Estimated by a model fitted to DFT

## rhombohedral RbSmO2 (0001) deposited on xenotime terbium phosphate (100)
surrogate r2SCAN+rVV10 results
work of separation: 0.54 J/m²

## monoclinic Ta2Se3 (10-1) deposited on hexagonal hafnium (0001)
surrogate r2SCAN+rVV10 results
work of separation: 2.19 J/m²

## cubic Pd16S7 (110) deposited on β-Mo2N (001)
surrogate r2SCAN+rVV10 results
work of separation: 2.91 J/m²

## Fm-3m SrF2(110) on Fm-3m Rb2TeCl6(110)
surrogate r2SCAN+rVV10 results
work of separation: 0.22 J/m²

## Pm-3m SrHg(100) on Im-3m W(110)
surrogate r2SCAN+rVV10 results
work of separation: 2.47 J/m²

## hexagonal hafnium (0001) deposited on hexagonal beryllium oxide (10-10)
surrogate r2SCAN+rVV10 results
remark: this method failed a lab check: work of separation
work of separation: 1.46 J/m²

## P6/mmm AlB2(0001) on Pnma CaH2(011)
surrogate r2SCAN+rVV10 results
remark: this method failed a lab check: work of separation
work of separation: 1.06 J/m²

## tetragonal Ta2Ni (211) deposited on tetragonal tin (101)
surrogate r2SCAN+rVV10 results
work of separation: 3.23 J/m²

## cubic cobalt monosilicide (110) deposited on trigonal Ti6O (0001)
surrogate r2SCAN+rVV10 results
work of separation: 4.19 J/m²

## hexagonal ZrNi3 (10-10) deposited on orthorhombic perovskite sodium magnesium fluoride (010)
surrogate r2SCAN+rVV10 results
remark: this method failed a lab check: work of separation
work of separation: 1.15 J/m²

## R-3m HgIn(11-20) on P4/mmm CuAu(001)
surrogate r2SCAN+rVV10 results
work of separation: 2.29 J/m²

## tetragonal tungsten disilicide (110) deposited on tetragonal strontium tungstate (112)
surrogate r2SCAN+rVV10 results
remark: this method failed a lab check: work of separation
work of separation: 1.01 J/m²

## P4/mbm Nb3Si2(110) on F-43m AlP(110)
surrogate r2SCAN+rVV10 results
remark: this method failed a lab check: work of separation
work of separation: 2.68 J/m²

## tetragonal FeNi (001) deposited on trirutile magnesium tantalate (100)
surrogate r2SCAN+rVV10 results
remark: this method failed a lab check: work of separation
work of separation: 1.75 J/m²

## scandium (0001) on titanium monosilicide (110) (FeB structure)
surrogate r2SCAN+rVV10 results
remark: this method has passed no lab check, and failed one on pairs that react
work of separation: 2.91 J/m²

## P-421c Pd4Se(100) on Pnma TiSi(001)
surrogate r2SCAN+rVV10 results
work of separation: 4 J/m²

## P4/mmm PdHg(110) on I4/mmm Y2BiO2(103)
surrogate r2SCAN+rVV10 results
work of separation: 1.22 J/m²

## zinc-blende aluminum antimonide (110) deposited on cubic cadmium sulfide (110)
surrogate r2SCAN+rVV10 results
work of separation: 1.43 J/m²

## rhombohedral antimony (0001) deposited on orthorhombic gold(III) oxide (100)
surrogate r2SCAN+rVV10 results
remark: this method failed a lab check: work of separation
work of separation: 2.36 J/m²

## bcc vanadium (110) deposited on antifluorite lithium oxide (111)
surrogate r2SCAN+rVV10 results
remark: this method failed a lab check: work of separation
work of separation: 0.75 J/m²

## cubic SnF3 (100) deposited on tetragonal InGaSb2 (100) [zincblende (110)]
surrogate r2SCAN+rVV10 results
work of separation: 0.4 J/m²

## C15 YPt2 (110) deposited on tetragonal NbPd3 (112)
surrogate r2SCAN+rVV10 results
work of separation: 3.44 J/m²

## F-43m AlAs(110) on R-3m RbDyO2(10-11)
surrogate r2SCAN+rVV10 results
work of separation: 1.11 J/m²

## Pm-3m ScPt3(111) on P21/m MoTe2(001)
surrogate r2SCAN+rVV10 results
work of separation: 1.38 J/m²

## Fm-3m Th(100) on P63/mcm Ti5Si3(10-10)
surrogate r2SCAN+rVV10 results
work of separation: 2.83 J/m²

## A-type neodymium oxide (01-11) deposited on ε-GaSe (0001)
surrogate r2SCAN+rVV10 results
work of separation: 0.37 J/m²

## cubic gadolinium oxide (110) deposited on cubic lutetium oxide (110)
surrogate r2SCAN+rVV10 results
work of separation: 2.77 J/m²

## CsCl-type NdHg (100) deposited on cubic LaRu2 (100)
surrogate r2SCAN+rVV10 results
work of separation: 3.51 J/m²

## δ-Ni2Si (100) deposited on β-Mg2V2O7 (001)
surrogate r2SCAN+rVV10 results
remark: this method failed a lab check: work of separation
work of separation: 1.45 J/m²

## P6/mmm YSi2(10-10) on P4/mmm CoPt(001)
surrogate r2SCAN+rVV10 results
work of separation: 4.03 J/m²

## orthorhombic ditungsten carbide (010) deposited on hexagonal lead iodide (0001)
surrogate r2SCAN+rVV10 results
remark: this method failed a lab check: work of separation
work of separation: 1.26 J/m²

## cerium (111) on silicon carbide (11−20) (4H structure)
surrogate r2SCAN+rVV10 results
remark: this method failed its lab check
work of separation: 3.17 J/m²